Estimates, from a fitted model

# ML-estimated bulk modulus [GPa]; ML-estimated formation enthalpy [eV atom⁻¹]; ML-estimated thermal conductivity [W/(m K)]
Yb2Y4Se9 63 -2.1 1.33
Ba2TcNiO6 140 -2.3 2.31
KLi₂PO₄ 53 -2.7 1.95
H6PdI6O20 28 -0.53 1.37
FeN2 230 0.14 47.2
Ca(CuP)₂ 90 -0.68 18.6
SnSb₂Te₃.₈Se₀.₂ 32 -0.21 0.65
Bi₁₂SeS 40 -0.08 0.85
Nb₀.₇Hf₀.₃N₀.₉₈ 290 -1.4 28.7
PbLiO₂Br 39 -1.4 0.99
Al₀.₈Co₆.₃₂W₀.₈₄₄₈B₀.₀₃₅₂ (Pm3̄m) 210 -0.09 21.1
Ti₂.₇Cr₀.₃N₁.₂₉ 190 -1.3 12.6
GaNO3 49 -1.0 2.72
CaYSi4N7 180 -1.5 5.6
Zn₂W₇Os₂ 290 0.02 31.5
Cr₁.₇₇Ce₀.₂₃Te₃ (R3̄m) 46 -0.52 1.44